Estimates, from a fitted model

For each compound: ML-estimated band gap [eV]; ML-estimated melting point [K]; ML-estimated shear modulus [GPa]
Fe<sub>2</sub>Ta<sub>2</sub>PbO<sub>11</sub> | 1.91 1476 71
NaDy<sub>0.97</sub>Y<sub>0.03</sub>Te<sub>2</sub> | 2.11 1567 20
InN0.95As0.05 | 0.79 1566 57
CuC<sub>0.99</sub>S<sub>0.96</sub>N<sub>0.99</sub>I<sub>0.04</sub> | 3.84 756 15
Ba<sub>1.1</sub>Sr<sub>0.9</sub>ZnWO<sub>6</sub> | 3.58 1865 59
LiSb (P2<sub>1</sub>/c) | 0.63 808 15
HCuSi2ON3 | 3.24 1255 48
TePbBr | 1.35 742 10
Rb<sub>0.78</sub>Na<sub>0.22</sub>MgF<sub>3</sub> | 10.73 1212 39
LaSiHgTe<sub>4</sub> | 1.33 1068 14
GeAsPd | 0.73 1021 49
K2Al2Ru2O7 | 1.35 1480 30
Eu<sub>1.2</sub>Nd<sub>0.8</sub>TeO<sub>2</sub> | 1.28 1930 34
Sm2O2.9Se0.1 | 4.47 2380 58
Al<sub>2</sub>NiS<sub>4</sub> | 1.55 1466 30
K<sub>3</sub>InTe<sub>3</sub> | 2.19 933 7.0
TbCrS3 | 1.17 1760 52
Cd<sub>4</sub>B<sub>3</sub>As<sub>2</sub> (Pbca) | 1.03 916 33
CuF | 2.63 867 14
Sr<sub>3</sub>InO<sub>4</sub>Cl | 3.91 1937 39
LiBiSeO | 1.03 1097 27
SrSiAlF | 0.79 1398 36
Sc<sub>0.8</sub>In<sub>0.2</sub>VO<sub>4</sub> (I4<sub>1</sub>/amd) | 3.28 1754 46
Gd<sub>2</sub>GaNbO<sub>7</sub> | 4.12 1976 77
Cu<sub>2</sub>ZnSn<sub>0.76</sub>Ge<sub>0.24</sub>Se<sub>4</sub> | 1.06 1112 26
BaCe2S5 (Pbam) | 1.93 1750 30
EuBi<sub>2</sub>S<sub>4</sub>Cl | 1.07 1201 23
MnLi<sub>2</sub>GeTe<sub>4</sub> | 1.00 895 11
Fe(OCS)<sub>2</sub> | 2.77 769 14
Sc<sub>0.03</sub>In<sub>1.97</sub>O<sub>3</sub> | 3.39 2112 65
CaCo2P2O8 | 3.85 1430 37
Y(BrO3)3 | 5.20 656 19